SrHf0.5Sn0.5O3/SrZr0.75Ti0.25O3 heterostructure, pseudomorphic on PbTiO3(001) by an ML model of a dielectric-dependent hybrid+SOC (remark: this method failed a lab check) → band offset VBM(SrHf0.5Sn0.5O3) − VBM(SrZr0.75Ti0.25O3) -0.3 eV
amorphous Si26B16O7H51 (at.%, 1.978 g/cm3) by ML-r2SCAN+rVV10 (remark: a learned potential made the glass) → energy of formation -0.2 eV per atom